Estimated by a model fitted to DFT

The Nb–vacancy pair moving on the C sublattice in 3C-silicon carbide (q=+2) was studied in estimated HSE06, where its migration barrier equals 6.48 eV.